Estimates, from a fitted model

Columns: ML-estimated thermal expansion coefficient [10⁻⁶/K]; ML-estimated characteristic Debye temperature [K]; ML-estimated formation enthalpy [eV/at.]; ML-estimated shear modulus [GPa]; ML-estimated volume per atom [Å³ per atom]
BaCeSi2 | 12.0, 245, -0.66, 30, 27.7
Cd0.74Mg0.26 | 27.6, 201, -0.06, 16, 21.2
MgSeO4 | 12.5, 482, -1.67, 46, 12.03
cubic Ti4C (Pm-3m, cubic) | 7.5, 493, -0.43, 77, 14.92
Ta6NiSiOs4 | 6.5, 316, -0.42, 120, 15.41
Ru(WSe4)2 | 14.1, 163, -0.35, 15, 23.9